amorphous La0.7Si0.3O1.65 on a Ge substrate | ML-r2SCAN with hybrid band edges (remark: a learned potential made the glass; this method failed a lab check) | electron barrier height 3.24 eV
c-BN(110) grown on TiN(100) | ML-r2SCAN+rVV10 (remark: this method failed a lab check) | work of separation (WoS) 0.99 J/m^2
ZnTmSbTe (R3m) | ML-r2SCAN+rVV10 | bulk modulus B 54 GPa
Er2MgAl3 (Pm) | ML-DFT (r2SCAN) (remark: 4f levels left out) | estimated energy gap 0.00 eV
Hf31.3Zr7.9Al2.5O10.5N47.8 glass | ML-DFT (r2SCAN) (remark: a learned potential made the glass) | ε(0) 26.6
Ni2ZnSiSe4(102) (I-42m), from the bulk band edges | ML-r2SCAN+rVV10 | VBM depth below vacuum 5.24 eV
Mg2Al10GaCuAs6S10 (P-1) | ML-hybrid DFT (HSE06) | optical dielectric constant 5.68
Ca8H8IBr7O8 (P-3m1) | ML-G0W0 with spin-orbit coupling | estimated energy gap 6.28 eV
CaGeO3 (Pnma), fluorine-for-oxygen substitution, under the most favorable growth conditions for the defect | ML-r2SCAN with HSE06 band edges (remark: further charges may be stable) | formation energy (E_F = E_g/2) -0.20 eV
Al0.4375Ga0.5625Sb/Al0.5Ga0.5Sb on InAs(110) | ML-HSE06 + SOC (remark: this method failed a lab check) | band offset CBM(Al0.5Ga0.5Sb) − CBM(Al0.4375Ga0.5625Sb) 0.02 eV
Y25.6Si10.4Zr4O45.6N14.4 glass | ML-r2SCAN+rVV10 (remark: a learned potential made the glass) | mass density 4.68 g cm⁻³
germanium-silicon-antimony-tellurium glass (6 at.% Ge, 19 at.% Si, 38 at.% Sb and 37 at.% Te) | ML-DFT (r2SCAN) (remark: a learned potential made the glass) | ε(0) 26.3
Sb2AsS2 (C2/m), iodine-for-sulfur substitution | ML-hybrid DFT (HSE06) (remark: further charges may be stable) | donor level (1+/0) above E_v 0.65 eV
RuSn2(100) (P4/mmm) | an ML model of the study of adsorption in HSE06+D4 (starting from r2SCAN's structures) | F adsorption energy (HSE06+D4) -0.54 eV
FeGa7(BV4O16)(VO4)5 (P1) | ML-r2SCAN+U | G-modulus 48.8 GPa
SrCu3Mn2Ru2O12(100) (C2/m) | ML-DFT (r2SCAN) | surface energy 1.32 J/m^2
amorphous Y0.5Si0.5O0.39N0.91 on a 4H-SiC substrate | ML-r2SCAN with hybrid band edges (remark: a learned potential made the glass; this method failed a lab check) | electron barrier height 0.65 eV
ScPd9Ga2 (P4/mmm) | ML-DFT (r2SCAN) | G-modulus 49.0 GPa
Mg2MnTiO5 (Ima2) | ML-r2SCAN+U | estimated energy gap 1.52 eV
amorphous As67Zn25W8 oxide | ML-r2SCAN+rVV10 (remark: a learned potential made the glass) | energy of formation from the elements -1.63 eV/atom
Mg20PO12(AsO4)7 (P1) | ML-r2SCAN+U | ΔE_f -2.51 eV/atom
β-Al1.25Ga0.75O3/β-Al0.75In0.5Ga0.75O3 on β-Al0.25Ga1.75O3(010) | an ML model of a dielectric-dependent hybrid + SOC (remark: this method failed a lab check) | band offset VBM(β-Al1.25Ga0.75O3) − VBM(β-Al0.75In0.5Ga0.75O3) -0.13 eV
Ga16.6Sn16.2Zn4.9O62.3 glass | ML-r2SCAN+rVV10 (remark: a learned potential made the glass) | mass density 6.01 g cm⁻³
HoHg(110) grown on Sb2Se3(100) | ML-r2SCAN+rVV10 (remark: this method failed a lab check) | work of separation (WoS) 1.89 J/m^2